Te–Si–Zr–Al–O glass (16.5 at.% Te, 11.1 at.% Si, 4 at.% Zr, 2 at.% Al and 66.3 at.% O)
functional: ML-r²SCAN+rVV10
remark: a learned potential made the glass
mass density: 4.37 g/cm³